{"compound": "tin sulfide Sn2S3", "space_group": "Pnma", "system": "F dopant on a S site (F_S), in the growth that favours it most", "method": "ML-r2SCAN+rVV10 with HSE06 band edges", "remark": "further charges may be stable", "formation energy ΔE_f with the Fermi level at the center of the bandgap [eV]": 0.6}